Estimates, from a fitted model

ML-estimated shear wave velocity [km/s]
Mg$_2$Si$_{0.02}$Ge$_{0.98}$O$_4$ | 4.4
SrFeNiAs$_2$ | 2.3
SeF$_2$ | 1.5
AgK2Br3 | 1.5
Y$_{1.84}$Al$_{0.16}$O$_3$ | 3.8
La2C2.42N0.605 | 2.9
La0.08Ho0.92Ga2 | 2.7
Ce2SeO2 | 2.7